Estimates, from a fitted model

For each compound: ML-estimated band gap [eV]; ML-estimated bulk modulus B [GPa]
SrLi2SnSe4 is 2.25 32.4
CaK2O7Ta2 is 3.97 107
Cd5PbO6 [Fm-3m] is 2.34 127
Au2CdSiS4 is 2.42 46.4
Ge0.3Sn0.7S2 is 2.71 20.7
Tl2GeAs2S6 is 1.98 22.5
Sb4Ga3S3 [Pnma] is 1.13 37.4
MgGd2GeO6 is 5.79 168
Ca1.8Sr0.2CdAs2 [Cm] is 1.32 51
Cs2ZnGe3S0.16Se7.84 [P212121] is 2.26 17.9
Cs0.95Rb0.05Br is 7.01 15.7
Li0.28Na0.72AsSe2 is 1.70 22.6
PbK4S3 is 2.18 19.2
HgEuSiSe4 is 2.16 37.1
Sm2Cs2Si3SeS9 is 2.97 26.1
Ba0.03Sr0.97MoO4 [I41/a] is 4.49 68
ZrTb2NiLa2O9 is 3.33 150
Dy3Al0.5SiTe4.2S2.8 is 1.38 49.7
P0.6Ba0.4Cu2Se2 is 1.75 51
ordered Mo0.25W0.75O2 is 0.93 254
InAs0.77P0.23 is 0.58 60
SnSe1.03S0.97 is 1.57 31.7
CsAg0.75Na0.25ZrS3 is 1.78 34.2
Al3.2Co0.8SiC4 is 2.06 175
OsBiSe is 0.29 121
AsSe2 is 1.66 17.0
Mn0.7Ba0.3HgSe2 is 1.38 41.1
Ga1.85Ag0.03Te2.97 is 1.09 31.1
RuRb2O3 is 0.78 45.2
Ca0.96Ba0.04S [Fm-3m] is 4.48 62
Ge4Rh2O11 is 2.49 195
Pb0.91Ag0.09Se [Fm-3m] is 0.32 50